ML-r2SCAN with hybrid band edges predicts that the a-Y0.6Ho0.4O1.5–GaN interface (remark: a learned potential made the glass; this method failed a lab check; 4f levels left out) has an electron tunneling barrier of 1.31 eV.